Estimates for ideal, clean interfaces

crystal  theory  remark  work of separation [J/m²]
LiF(100) (Fm-3m) on VFeSb(110) (F-43m)  ML-estimated r2SCAN+rVV10  -  0.37
Ta5Si3(101) (I4/mcm) on K3As(10-10) (P63/mmc)  ML-estimated r2SCAN+rVV10  this method failed a lab check: work of separation  1.27
ZnSnSb2(110) (I-42d) on PbSe(100) (Fm-3m)  ML-estimated r2SCAN+rVV10  -  0.56
Cr3Si(110) (Pm-3n) on TbHg(110) (Pm-3m)  ML-estimated r2SCAN+rVV10  -  3.48